Estimates, from a fitted model

ML-estimated band gap [eV]:
zirconium aluminum sulfide ZrAl2S5: 2.46
calcium magnesium zinc phosphide Ca2Mg0.75Zn0.25P2: 1.98
orthorhombic barium europium zinc selenide Ba0.8Eu1.2ZnSe3 (#62): 2.19
yttrium copper lithium selenide YCu2.25Li0.75Se3: 1.57
CrOI: 1.71
potassium gallium sulfide K3GaS3: 3.54
magnesium iron fluoride Mg0.96Fe0.04F2: 7.44
monoclinic manganese ruthenium oxide MnRu2O6 (#15): 0.34
BiZn2SmP4O15: 4.45
titanium thallium silver selenide Ti2Tl3AgSe12: 0.91
Cs2Se0.4S0.6: 3.05
C5F2FeN6O2Rb2: 3.55
Cu0.49Ag0.01GePb1.75S4: 1.54
Cs0.6Rb0.4CeSiS4: 2.91
barium vanadium sulfide BaV4S8: 0.35
titanium silver selenide TiAgSe2: 0.44
potassium rhodium zinc sulfide KRhZnS3: 1.49
zinc cadmium sulfide Zn0.46Cd0.54S: 2.85
I4O12PdSr: 1.91
SbI (antimony monoiodide): 0.94
ZnSrSb2Te5: 0.68
Y0.09Bi2.91VO7: 2.49
Cd4Ge0.3Sb2.7: 0.41
CsI0.25Br0.75O3: 4.55
cadmium iron selenide Cd0.99Fe0.01Se: 1.80
potassium lanthanum bromide K3LaBr6: 5.19
GaAs0.7Bi0.3: 0.39
cesium rubidium telluride Cs0.25Rb1.75Te: 2.99
barium strontium titanium oxide Ba0.16Sr0.84TiO3: 3.31
B2BrLaS4: 3.21
LuSbS4: 1.86
Ba0.98Sr0.02V2SeO8: 2.33